Neural-network predictions

crystal & symmetry & case & functional & remark & result \\
\hline
SrV(BF4)F6 & Pnma & - & ML-r2SCAN meta-GGA & - & estimated band-gap energy 3.10 eV \\
Ta$_{3}$WNS & P4mm & - & ML-r²SCAN+rVV10 & - & estimated band-gap energy 0.00 eV \\
Al$_{2}$In$_{9}$GaS$_{18}$(01-15) surface & R-3m & - & ML-r²SCAN+rVV10 & - & IP 6.09 eV \\
Ag$_{2}$CdSnSeS$_{3}$ & Cm & antimony atom occupying a tin lattice site & ML-r²SCAN+rVV10 with HSE06 band edges & further charges may be stable & (0/1-) thermodynamic transition level above the valence band edge 1.16 eV \\
GeS2 & Ibam & interstitial H & an ML model of the study of a defect (r²SCAN+rVV10, against HSE06's band edges) & further charges may be stable & formation energy of the defect with the Fermi level at mid-gap, under growth conditions that favour it 1.48 eV \\
NdZnSbO & P4/nmm & at 300 K & ML-r2SCAN meta-GGA & - & κ$_{L}$ (isotopically pure) 3.5 W/m·K \\
zinc-blende AlSb(111)B on a trigonal Si$_{3}$N$_{4}$(10-10) substrate & - & - & ML-r²SCAN+rVV10 with HSE06 band edges & - & VBO (film relative to the substrate) 1.94 eV \\
In$_{4}$AsS$_{8}$(102) surface & P2/m & - & ML-BEEF-vdW, on RPBE's structures & - & Cl adsorption energy (BEEF-vdW) -0.01 eV \\
NaMg$_{2}$Mn$_{2}$Co$_{2}$F$_{14}$ & P-1 & - & ML-r²SCAN+U+rVV10 & without LO-TO splitting & highest phonon wavenumber at q = 0 (without LO–TO splitting) 548 cm^-1 \\
LuMn$_{2}$P$_{2}$ & I4/mmm & - & ML-r2SCAN meta-GGA & - & resistivity ρ at 300 K 56 μΩ-cm \\
BaMgNi$_{3}$C$_{2}$O$_{9}$ & P-1 & - & ML-r²SCAN+U & - & electron effective mass 11.8 m_0 \\
interface of InAs with Zn$_{0.0625}$Mg$_{0.9375}$S$_{0.4375}$Te$_{0.5625}$, strained to In$_{0.375}$Al$_{0.625}$As (001) & - & - & ML-HSE06 + SOC & this method failed a lab check & VBO (first layer relative to the second layer) 0.87 eV \\
Mg$_{2}$SiIr$_{5}$B$_{2}$ & P4/mbm & - & ML-r2SCAN meta-GGA & - & bulk elastic modulus 248 GPa \\
melt-quenched amorphous 58.7TiO$_{2}$-25Sc$_{2}$O$_{3}$-16.2SiO$_{2}$ (mol%) & - & - & ML-r2SCAN meta-GGA & a learned potential made the glass & estimated band gap E$_{g}$ including band-tail states 3.11 eV \\
Cs$_{3}$Cd$_{3}$IO$_{8}$ & R-3m & - & ML-r²SCAN+U & - & estimated band-gap energy 1.60 eV \\
ZrNi$_{2}$Ge & I4/mmm & - & ML-r2SCAN meta-GGA & - & resistivity ρ at 300 K 56 μΩ-cm \\
a-Ta$_{66}$Mg$_{34}$ & - & - & ML-r2SCAN meta-GGA & a learned potential made the glass & energy of formation 0.28 eV per atom \\
Y$_{3}$Ga on SiO$_{2}$ & - & - & ML-r2SCAN meta-GGA & a learned potential made the glass & work per unit area to separate the interface without relaxation 3.21 J/m2 \\
Ru(0001) on a ZnO(11−20) (wurtzite structure) substrate & - & - & ML-r²SCAN+rVV10 with HSE06 band edges & - & E$_{c}$ − E$_{F}$ at the interface 0.18 eV \\
interface of Ba$_{0.5}$Pb$_{0.5}$Hf$_{0.25}$Sn$_{0.75}$O$_{3}$ with La$_{0.5}$Bi$_{0.5}$In$_{0.5}$Lu$_{0.5}$O$_{3}$, strained to LSAT (001) & - & - & an ML model of a dielectric-dependent hybrid + SOC & this method failed a lab check & CBO (second layer relative to the first layer) 0.68 eV \\
Rb2BaNb2O7 & I4/mmm & - & ML-r2SCAN meta-GGA & - & hole effective mass m$_{h}$* 3.7 m_0 \\
SrMg$_{3}$(CO$_{3}$)$_{4}$ & R32 & - & ML-r2SCAN meta-GGA & - & electron effective mass 1.92 m_0 \\
I4/mcm AgAuF4(100) on Pm-3m RbHgF3(100) & - & - & ML-r²SCAN+rVV10 with HSE06 band edges & - & VBO (film relative to the substrate) -0.34 eV \\
amorphous La91Zr9 oxynitride with 53% N & - & - & ML-r²SCAN+rVV10 & a learned potential made the glass & density 6.01 g cm⁻³ \\
SnS & Pnma & Te on S's site & ML-HSE06 hybrid DFT & further charges may be stable & (0/1-) thermodynamic transition level above the valence band edge 1.31 eV \\
V$_{2}$Ir$_{2}$Ge$_{9}$(010) surface & Imm2 & - & ML-r2SCAN meta-GGA & - & surface formation energy 1.20 J/m2 \\
In0.3125Ga0.6875As0.5625Sb0.4375/ZnTe on GaSb(001) & - & - & ML-HSE06 + SOC & this method failed a lab check & CBO (second layer relative to the first layer) 1.19 eV \\
HfMo$_{2}$ contact on ZnO(10-10) & - & - & ML-r2SCAN meta-GGA & - & γ$_{int}$ -1.89 J/m2 \\
melt-quenched amorphous 74.3SiO$_{2}$-20.9SrO-4.7Ta$_{2}$O$_{5}$ (mol%) & - & - & an ML model of a learned potential & - & density 3.21 g cm⁻³ \\
Cu$_{2}$CaTiSe$_{4}$(230) surface & Pmn2$_{1}$ & - & ML-r2SCAN meta-GGA & - & surface formation energy 0.30 J/m2 \\
amorphous Si91Ba9 oxynitride with 66% N & - & - & ML-r2SCAN meta-GGA & a learned potential made the glass & static dielectric constant 8.2 \\
Sc$_{4}$SBr$_{6}$ & Pbam & - & ML-r²SCAN+rVV10 & - & plasma energy ħω_p 1.72 eV \\